# Learned estimates of DFT results for possibly hypothetical materials

[ML-r2SCAN] PdGa [Pm-3m], (110) surface: DFT-r2SCAN H2O adsorption energy = -0.35 eV
[ML-r2SCAN] Na3PdIn [Imma]: formation enthalpy = -0.18 eV/atom
[ML-r2SCAN+rVV10] 79.2HfO2–19.3MgO–1.5Al2O3 glass (mol%) (remark: a learned potential made the glass): energy of formation from the elements = -3.61 eV/atom
[ML-r2SCAN] HgBe4Te5 [I-4], (210) face: VBM depth below vacuum = 5.53 eV